{"formula": "SrSbAsO6", "sg": "No. 149", "case": "at 300 K", "xc": "ML-r²SCAN", "frequency below which heat is carried (50%) [cm-1]": 79}
{"formula": "α-mercury(II) chromate", "case": "at 300 K", "xc": "ML-r²SCAN", "frequency below which heat is carried (50%) [cm-1]": 35}
{"formula": "changchengite (BiIrS)", "case": "at 300 K", "xc": "ML-r²SCAN", "frequency below which heat is carried (50%) [cm-1]": 52}
{"formula": "holmium(III) phosphate", "sg": "No. 141", "case": "at 300 K", "xc": "ML-r²SCAN", "frequency below which heat is carried (50%) [cm-1]": 71}
{"formula": "InNd3TiSe8", "sg": "No. 160", "case": "at 300 K", "xc": "ML-r²SCAN", "frequency below which heat is carried (50%) [cm-1]": 28}
{"formula": "CoLa2O4", "sg": "No. 84", "case": "at 300 K", "xc": "ML-r2SCAN+U", "frequency below which heat is carried (50%) [cm-1]": 48}
{"formula": "In2S5", "sg": "No. 87", "case": "at 300 K", "xc": "ML-r2SCAN+rVV10", "frequency below which heat is carried (50%) [cm-1]": 36}
{"formula": "Cr(AsO4)F", "sg": "No. 15", "case": "at 300 K", "xc": "ML-r2SCAN+U", "frequency below which heat is carried (50%) [cm-1]": 75}
{"formula": "RuGe(BO3)2", "sg": "No. 164", "case": "at 300 K", "xc": "ML-r2SCAN+U", "frequency below which heat is carried (50%) [cm-1]": 99}
{"formula": "PdGeSe3", "sg": "C2/m", "case": "at 300 K", "xc": "ML-r2SCAN+rVV10", "frequency below which heat is carried (50%) [cm-1]": 55}
{"formula": "K3AlAs2", "sg": "No. 72", "case": "at 300 K", "xc": "ML-r²SCAN", "frequency below which heat is carried (50%) [cm-1]": 39}
{"formula": "SrZn16S17", "sg": "No. 31", "case": "at 300 K", "xc": "ML-r²SCAN", "frequency below which heat is carried (50%) [cm-1]": 41}
{"formula": "Ac2AsI2Cl", "sg": "No. 72", "case": "at 300 K", "xc": "ML-r2SCAN+rVV10", "frequency below which heat is carried (50%) [cm-1]": 37}
{"formula": "TlSrBr2Cl", "sg": "Cmcm", "case": "at 300 K", "xc": "ML-r2SCAN+rVV10", "frequency below which heat is carried (50%) [cm-1]": 32}
{"formula": "ZrS2Br2", "sg": "No. 2", "case": "at 300 K", "xc": "ML-r2SCAN+rVV10", "frequency below which heat is carried (50%) [cm-1]": 37}
{"formula": "SrMnFe2O6", "sg": "No. 15", "case": "at 300 K", "xc": "ML-r2SCAN+U", "frequency below which heat is carried (50%) [cm-1]": 63}
{"formula": "Mg2(TeO3)F2", "sg": "No. 62", "case": "at 300 K", "xc": "ML-r²SCAN", "frequency below which heat is carried (50%) [cm-1]": 62}
{"formula": "Zn3P3N7", "sg": "No. 13", "case": "at 300 K", "xc": "ML-r²SCAN", "frequency below which heat is carried (50%) [cm-1]": 57}
{"formula": "Mg3HgTe8", "sg": "R-3", "case": "at 300 K", "xc": "ML-r2SCAN+rVV10", "frequency below which heat is carried (50%) [cm-1]": 27}
{"formula": "ordered Cs0.875Rb0.125LuMnO3", "sg": "No. 82", "case": "at 300 K", "xc": "ML-r2SCAN+U", "frequency below which heat is carried (50%) [cm-1]": 32}
{"formula": "SnO(OH)", "sg": "Pnma", "case": "at 300 K", "xc": "ML-r2SCAN+U", "frequency below which heat is carried (50%) [cm-1]": 47}
{"formula": "Na3Y3Ho4Te6Se6", "sg": "No. 1", "case": "at 300 K", "xc": "ML-r2SCAN+rVV10", "frequency below which heat is carried (50%) [cm-1]": 33}
{"formula": "Th(SbO4)F", "sg": "No. 12", "case": "at 300 K", "xc": "ML-r²SCAN", "frequency below which heat is carried (50%) [cm-1]": 47}
{"formula": "La2ZnGa2Ni3P4O20", "sg": "No. 2", "case": "at 300 K", "xc": "ML-r2SCAN+U", "frequency below which heat is carried (50%) [cm-1]": 54}